Q: What does ML-DFT-r2SCAN give for KRbSc2Mo4O16 (P212121)?
A: The Fröhlich α (electrons) is 7.8.

Q: What does ML-r2SCAN+rVV10 and r2SCAN give for Rb3SeS2 (Pbam)?
A: The Fröhlich α (electrons) is 3.49.